## Na2P2Th (P-3m1), Na-on-P antisite defect (Na_P)
ML-r²SCAN with HSE06 band edges results
remark: further charges may be stable
transition level below conduction band (+1/0): 0.67 eV

## Hf7Mg2O16 (R-3), O self-interstitial (O_i)
ML-HSE06 hybrid DFT results
remark: further charges may be stable
transition level below conduction band (+1/0): 5.22 eV

## CoGaLa3S7 (P6_3), La-site P (P_La)
ML-r²SCAN with HSE06 band edges results
remark: further charges may be stable
transition level below conduction band (+1/0): 1.82 eV

## lithium orthogermanate (Li4GeO4) (Cmcm), O-site N (N_O)
ML-r²SCAN with HSE06 band edges results
remark: further charges may be stable
transition level below conduction band (+1/0): 4.80 eV

## Na2HfSi2O7 (P-1), Nb on Hf's site
ML-r²SCAN with HSE06 band edges results
remark: further charges may be stable
transition level below conduction band (+1/0): 2.62 eV

## AgCaLaTe3 (P2_1/m), Ca-site Zr (Zr_Ca)
ML-r²SCAN+rVV10 with HSE06 band edges results
remark: further charges may be stable
transition level below conduction band (+1/0): 0.13 eV

## Sr5V3O12Cl (P63/m), Mo on V's site
ML-HSE06 hybrid DFT results
remark: further charges may be stable
transition level below conduction band (+1/0): 1.28 eV

## Cu2HgSiTe4 (I-42m), Hg-site Mg (Mg_Hg)
ML-r²SCAN+rVV10 with HSE06 band edges results
remark: further charges may be stable
transition level below conduction band (+1/0): 1.09 eV

## Ag4P12Zn (P2_1), Ag-site Sr (Sr_Ag)
ML-DD-RSH-CAM results
remark: further charges may be stable
transition level below conduction band (+1/0): 0.03 eV

## As2CuYZn (P3m1), Cu-on-Zn antisite defect (Cu_Zn)
ML-r²SCAN with HSE06 band edges results
remark: further charges may be stable
transition level below conduction band (+1/0): 0.71 eV

## ordered Ca3BiAs0.5P0.5 (P2_1/c), Bi-site O (O_Bi)
ML-HSE06 hybrid DFT results
remark: further charges may be stable
transition level below conduction band (+1/0): 0.33 eV

## Li2Ti6O13 (C2/m), interstitial H
ML-HSE06 hybrid DFT results
remark: further charges may be stable
transition level below conduction band (+1/0): 0.73 eV

## AlBiO3 (Pbam), Al-site Fe (Fe_Al)
ML-HSE06 hybrid DFT results
remark: further charges may be stable
transition level below conduction band (+1/0): 2.74 eV

## AsS2Tl (P-1), S-site Cl (Cl_S)
ML-DD-RSH-CAM results
remark: further charges may be stable
transition level below conduction band (+1/0): 0.92 eV

## Ge7Si25 (P1), Ge-site P (P_Ge)
ML-r²SCAN with HSE06 band edges results
remark: further charges may be stable
transition level below conduction band (+1/0): 0.01 eV

## double perovskite La2O6PtZn, Pt-on-Zn antisite defect (Pt_Zn)
ML-r²SCAN with HSE06 band edges results
remark: further charges may be stable
transition level below conduction band (+1/0): 1.23 eV